Estimated by a model fitted to DFT

ML-predicted HSE06 gives the nearest-neighbour pair of O on the As sublattice and a single Fe atom replacing Ga in zinc-blende GaAs a defect-pair binding energy for Fe_Ga(-1) + O_As(+1) → Fe_Ga–O_As(0) of 0.94 eV.
ML-predicted HSE06 gives germanium on the gallium site beside aluminum substituting for zinc in crystalline InGaZnO4, with Ga and Zn ordered in rows a neutral complex dissociation energy of -0.36 eV.
ML-predicted HSE06 gives interstitial vanadium next to substitutional N on the F site in fluorite CaF2 a binding energy (positive if they attract) (N_F(-1) + vanadium_i(+1) → N_F–vanadium_i(0)) of 3.33 eV.
ML-HSE06 gives the first-neighbour pair formed by the N_i defect and substitutional N on the O site in monoclinic HfO2 a binding energy (positive if they attract) (N_O(+4) + N_i(+2) → N_O–N_i(+6)) of -0.49 eV.
estimated HSE06 predicts that the H interstitial immediately neighbouring a single Cu atom replacing Mg in B1 MgO has an energy gain upon Cu_Mg(-1) + H_i(-1) → Cu_Mg–H_i(-2) of 0.15 eV.
ML-HSE06 gives a vacancy of W next to interstitial Li in tungstenite (WS2) (P63/mmc) a pair binding energy at total charge 0 of 0.86 eV.
ML-estimated HSE06 gives La on the C sublattice with the Pd-on-Si substitution as its nearest neighbour in 4H-SiC (P63mc) a fixed-charge binding energy for La_C(+1) + Pd_Si(-1) → La_C–Pd_Si(0) of 2.22 eV.
ML-estimated HSE06 predicts that Al on Ge's site next to Te on Ge's site in diamond-cubic Ge (Fd-3m) has a reaction energy gain for Al_Ge(-1) + Te_Ge(+2) → Al_Ge–Te_Ge(+1) of 0.84 eV.